Within ML-r2SCAN+rVV10, against HSE06's band edges, iridium at an interstitial site in tin(II) sulfide (space group #63) is found to have a defect's deepest level, from the nearer band edge of 0.187 eV.